Crystal; Symmetry; Method; Result
BaNa₂P₂O₇; Immm; ML-r²SCAN; shear modulus G 26.5 GPa
Cs₆SiGe₂H₃₆N₁₈; P3̄; ML-r²SCAN+rVV10; ΔEf -0.48 eV/atom